Estimates from a network trained on simulations for materials that may not exist:

Ca₂TmNbO₆ in P1̄, No. 2 | ML-r2SCAN meta-GGA | static k value 32.2